Calculated results with some random noise added

compound, symmetry, case, theory, remark, transition level ε(3-/4-) measured from the VBM [eV]
wurtzite AlN, P63mc, Zn on Al's site next to a vacancy of Al, approximate HSE06, Zn_Al–v_Al(-4) may not be converged; Zn_Al–v_Al can rearrange into a lower defect, 3.74